## BiGa₃S₆ in P3̄1c, No. 163, temperature: 300
ML-r2SCAN+rVV10 results
mean lattice thermal conductivity with one isotope of each element at 300 K by the Boltzmann equation in r2SCAN: 2.02 W/(m K)

## Zn₄B₆O₁₂S in I4̄3m, No. 217
ML-DFT-r2SCAN results
mean lattice thermal conductivity with one isotope of each element at 300 K by the Boltzmann equation in r2SCAN: 24.6 W/(m K)

## AlTiAsO₆ in P2₁, No. 4, temperature: 300
ML-DFT-r2SCAN results
mean lattice thermal conductivity with one isotope of each element at 300 K by the Boltzmann equation in r2SCAN: 14.4 W/(m K)

## Sr₃La₃Ag₇Hg₂S₁₃ in Pnma, No. 62, temp. 300 K
ML-r2SCAN+rVV10 results
isotopically pure lattice thermal conductivity: 0.52 W/(m K)

## ZnAlNS in Pca2₁, No. 29
ML-DFT-r2SCAN results
mean lattice thermal conductivity with one isotope of each element at 300 K by the Boltzmann equation in r2SCAN: 27.5 W/(m K)

## BaSc₂Cl₈ in C2/m, No. 12
ML-DFT-r2SCAN results
mean lattice thermal conductivity with one isotope of each element at 300 K by the Boltzmann equation in r2SCAN: 0.84 W/(m K)

## Cs₄Li₃TaAs₄ in I4̄2m, No. 121
ML-r2SCAN+rVV10 results
mean lattice thermal conductivity with one isotope of each element at 300 K by the Boltzmann equation in r2SCAN: 1.00 W/(m K)

## BaMg2Cd3Se6 in I-42d, temperature: 300
ML-DFT-r2SCAN results
mean lattice thermal conductivity with one isotope of each element at 300 K by the Boltzmann equation in r2SCAN: 1.05 W/(m K)

## YTiSbO₆ in P312, No. 149, temp. 300 K
ML-DFT-r2SCAN results
isotopically pure lattice thermal conductivity: 8.2 W/(m K)

## KCa₂Ta₂Mn₄O₁₄ in Cc, No. 9, temp. 300 K
ML-r2SCAN+U results
isotopically pure lattice thermal conductivity: 3.03 W/(m K)

## CsTmSn₆Bi₆S₁₇ in P1̄, No. 2, temp. 300 K
ML-DFT-r2SCAN results
isotopically pure lattice thermal conductivity: 0.69 W/(m K)

## Ca₂La₂CdTi₃O₁₂ in P1, No. 1
ML-DFT-r2SCAN results
mean lattice thermal conductivity with one isotope of each element at 300 K by the Boltzmann equation in r2SCAN: 2.03 W/(m K)